K0.5Ag0.5Nb0.75Sb0.25O3/LaScO3 heterostructure, pseudomorphic on SrTiO3(001) by an ML model of a dielectric-dependent hybrid + spin-orbit coupling (remark: this method failed a lab check) -> hole barrier from the first layer into the second 0.1 eV
(Li,P)Ox-inserted amorphous SiO2/HfO2 (inserted cations: 50% Li, 50% P) by ML-r²SCAN (remark: a learned potential made the glass; this method failed a lab check; the HfO2 is largely crystalline) -> threshold shift -0.74 V
MgSnGe [Immm] by ML-HSE -> predicted band gap 0.0 eV
Lu3TaO7 [C2221], (011) surface by ML-r²SCAN -> ionization potential 6.4 eV
film of rock-salt CdO(100) on trigonal CaMg2N2(10-11) by ML-r²SCAN+rVV10 with HSE06 band edges -> valence offset (film less substrate) -1.3 eV
Dy2Pt3Al4Ge [P-4m2] by ML-r²SCAN -> plasma frequency 4.6 eV
amorphous Ta52Zr35Pd13 oxide by ML-r²SCAN+rVV10 (remark: a learned potential made the glass) -> density 6.9 g/cm³
film of tetragonal CdZnTe2(112) [zincblende (110)] on cubic AlAs(110) by ML-r²SCAN+rVV10 with HSE06 band edges -> valence offset (film less substrate) 0.3 eV
NbAs2 [C2/m], (20-1) surface by ML-r²SCAN -> surface energy 1.1 J/m²
palladium diantimonide [P63/mmc], (11-20) slab by ML-r²SCAN+rVV10 -> surface energy 0.8 J/m²
VSe2Cl2 bilayer by ML-r²SCAN+rVV10 (remark: this method failed a lab check) -> work of separation 0.23 J/m²
amorphous SiO2/HfO2 with an oxide layer of 75% Ho and 25% Gd by ML-r²SCAN (remark: a learned potential made the glass; this method failed a lab check; the HfO2 is largely crystalline) -> threshold shift -0.37 V
RhTe2/1L-PtS2 contact by ML-r²SCAN+rVV10 -> unrelaxed work of separation 0.3 J/m²
Ca4RhPt [P3m1] by ML-r²SCAN+rVV10 -> plasma frequency 2.9 eV
MgPd3In3 [R-3] by ML-r²SCAN -> shear modulus 38 GPa
Sc8As4S3 [R-3m] by ML-r²SCAN+D4 -> predicted band gap 0.0 eV
Na2FeGeS4 [I-4], substitutional Al on the Fe site by ML-DD-RSH-CAM (remark: further charges may be stable) -> transition level above valence band (+1/0) 2.7 eV
Si12Ag3Pd2Pt4 [R-3m] by ML-r²SCAN -> bulk modulus 139 GPa
crystalline V3NbC4 gate electrode on SiO2 by ML-r²SCAN (remark: a learned potential made the glass; this method failed a lab check) -> effective work function 4.3 eV
HfTe2/1L-HfS2 contact by ML-r²SCAN+rVV10 with HSE06 band edges (remark: this method failed a lab check) -> electron barrier 0.3 eV
Ba4ZnOs2O12 [R-3m] by ML-HSE -> predicted band gap 0.9 eV
AgCuCdSiS4 [I-4], Y on Cu's site by ML-HSE (remark: further charges may be stable) -> transition level above valence band (+1/0) 1.9 eV
78.7SiO2–14.9TiO2–6.4Al2O3 glass (mol%) by ML-r²SCAN (remark: a learned potential made the glass) -> predicted gap with tail states 3.4 eV
cesium zinc phosphate [P21] by ML-HSE -> predicted band gap 5.9 eV